Estimates for ideal, clean interfaces

Calculations on P-3m1 Ta2C(10-10) on Cmcm BaZnOS(110) with ML-estimated r²SCAN+rVV10 (remark: this method failed a lab check: work of separation) yield an interfacial work of separation of 3.27 J m⁻².